Machine-learning estimates, not calculations

When Fm-3m Ag(110) on R3c Ag3AsS3(11-20) is calculated with estimated r²SCAN+rVV10 (remark: this method failed a lab check: work of separation), the ideal work of separation (W_sep) is 1.26 J m⁻².
When I4/mmm La2BiO2(101) on P-3m1 Ho2O2Se(01-11) is calculated with estimated r²SCAN+rVV10 (remark: this method failed a lab check: work of separation), the ideal work of separation (W_sep) is 1.31 J m⁻².
When Pd(111) on AlPO4(10−12) (berlinite structure) is calculated with estimated r²SCAN+rVV10 (remark: this method failed a lab check: a work of adhesion's change between two substrates), the separation work is 0.65 J m⁻².
We ran estimated r²SCAN+rVV10 on Im-3m Nb(100) on I-42m Cu2ZnSiTe4(110) (remark: this method failed a lab check: work of separation) and found that its ideal work of separation (W_sep) is 2.86 J m⁻².
When CoSi2(110) on MgPd(110) is calculated with estimated r²SCAN+rVV10, the ideal work of separation (W_sep) is 2.8 J m⁻².
We ran estimated r²SCAN+rVV10 on CoAl(110) on LaScO3(100) (remark: this method failed a lab check: work of separation) and found that its ideal work of separation (W_sep) is 1.41 J m⁻².
We ran estimated r²SCAN+rVV10 on Ce(111) on MgB-ended MgB2(10−14) (aluminium diboride structure) (remark: this method has passed no lab check, and failed one on pairs that react) and found that its separation work is 2.92 J m⁻².
We ran estimated r²SCAN+rVV10 on Fddd TiGe2(001) on Im-3m Na(100) and found that its ideal work of separation (W_sep) is 0.92 J m⁻².
When C2/m CuAl(001) on Pa-3 PdSb2(110) is calculated with estimated r²SCAN+rVV10, the ideal work of separation (W_sep) is 2.19 J m⁻².
When PrH2(110) on Mg(0001) is calculated with estimated r²SCAN+rVV10, the ideal work of separation (W_sep) is 1.09 J m⁻².
When Ir3Si(001) on ZnSnF6(01-12) is calculated with estimated r²SCAN+rVV10 (remark: this method failed a lab check: work of separation), the ideal work of separation (W_sep) is 0.63 J m⁻².
We ran estimated r²SCAN+rVV10 on TiB2(0001) on Ba3V2O8(0001) (remark: this method failed a lab check: work of separation) and found that its ideal work of separation (W_sep) is 0.74 J m⁻².
We ran estimated r²SCAN+rVV10 on Ta3N5(110) on Bi2GeO5(100) and found that its ideal work of separation (W_sep) is 1.66 J m⁻².
When NbRh3(110) on AlP(110) is calculated with estimated r²SCAN+rVV10 (remark: this method failed a lab check: work of separation), the ideal work of separation (W_sep) is 3.59 J m⁻².
When P63/mmc Co(0001) on Fddd TiSi2(001) is calculated with estimated r²SCAN+rVV10, the ideal work of separation (W_sep) is 4.28 J m⁻².
When TiC(100) on SnO(001) is calculated with estimated r²SCAN+rVV10 (remark: this method failed a lab check: work of separation), the ideal work of separation (W_sep) is 0.53 J m⁻².
When SiSe2(100) on Bi2Te2Se(0001) is calculated with estimated r²SCAN+rVV10, the ideal work of separation (W_sep) is 0.14 J m⁻².
We ran estimated r²SCAN+rVV10 on K2Se3(010) on CaO2(001) and found that its ideal work of separation (W_sep) is 0.51 J m⁻².
We ran estimated r²SCAN+rVV10 on Cs(110) on LaGa2(10-12) and found that its ideal work of separation (W_sep) is 0.76 J m⁻².
When Bi(01-12) on tetragonal MoO2(100) is calculated with estimated r²SCAN+rVV10, the ideal work of separation (W_sep) is 0.49 J m⁻².
We ran estimated r²SCAN+rVV10 on Im-3m Nb(110) on F-43m TiNiSn(100) (remark: this method failed a lab check: work of separation) and found that its ideal work of separation (W_sep) is 3.35 J m⁻².
We ran estimated r²SCAN+rVV10 on FeRh(100) on cubic LaAlO3(110) (remark: this method failed a lab check: work of separation) and found that its ideal work of separation (W_sep) is 1.95 J m⁻².
We ran estimated r²SCAN+rVV10 on InS(100) on Ba3P4(010) and found that its ideal work of separation (W_sep) is 0.83 J m⁻².
When Mg3P2(110) on Pb3O4(100) is calculated with estimated r²SCAN+rVV10, the ideal work of separation (W_sep) is 1.59 J m⁻².
We ran estimated r²SCAN+rVV10 on R-3c Ga2O3(01-12) on P42/mnm MgF2(110) and found that its ideal work of separation (W_sep) is 0.87 J m⁻².
We ran estimated r²SCAN+rVV10 on the Pb(111)/OsB2(110) interface (remark: this method has passed no lab check, and failed one on pairs that react) and found that its separation work is 1.49 J m⁻².
We ran estimated r²SCAN+rVV10 on HfTe2(0001) on Ni3P(110) and found that its ideal work of separation (W_sep) is 0.86 J m⁻².
When P42/mnm IrO2(101) on I-42d AgInSe2(101) is calculated with estimated r²SCAN+rVV10 (remark: this method failed a lab check: work of separation), the ideal work of separation (W_sep) is 1.11 J m⁻².
We ran estimated r²SCAN+rVV10 on Ta(110) on BiF3(101) (remark: this method failed a lab check: work of separation) and found that its ideal work of separation (W_sep) is 2.41 J m⁻².
When TiTc(111) on Ba3P2O8(0001) is calculated with estimated r²SCAN+rVV10 (remark: this method failed a lab check: work of separation), the ideal work of separation (W_sep) is 0.89 J m⁻².
When Pm-3m ZrRh3(100) on R-3m RbLuSe2(10-11) is calculated with estimated r²SCAN+rVV10 (remark: this method failed a lab check: work of separation), the ideal work of separation (W_sep) is 1.52 J m⁻².
We ran estimated r²SCAN+rVV10 on Al(111) on RbDyS2(10-14) (remark: this method failed a lab check: work of separation) and found that its ideal work of separation (W_sep) is 0.78 J m⁻².